Properties predicted by machine learning (not first-principles results).

Mg(0001) bonded to Y2SiO5(001) (X2 oxyorthosilicate structure) was studied in ML-r²SCAN+rVV10 (remark: this method failed a lab check), where its contact angle equals 71 degrees.